formula; space group; method; result
Nb3Sn on Si(110), with segregated O; -; ML-r2SCAN; interface energy E_int -0.87 J m⁻²
Sc3Ta3Sn2Ga4; Cm; ML-r2SCAN; ΔH_f -0.45 eV atom⁻¹